Estimates, from a fitted model

# ML-estimated volume modulus [gigapascals]; ML-estimated Debye temperature θ_D [K]
LiSi2BiO6 = 70, 410
gallium manganese phosphide Ga2Mn5P = 105, 390
scandium tin oxide Sc2Sn2O7 = 206, 600
Co2Mg2Se2OF2 = 68, 310
MoPr2Te3O12 = 64, 300
Zr4Si2S (Fd-3m) = 139, 390
calcium neodymium oxide CaNd2O4 = 113, 400
cobalt nickel germanide Co2NiGe = 200, 370